Learned estimates of DFT results:

With ML-HSE06 hybrid DFT, we obtain for CdLa2O4 (Pnma) an estimated band gap of 3.78 eV.
Calculations on monoclinic LiAgS2 (C2) with ML-QSGW yield an estimated band gap of 1.80 eV.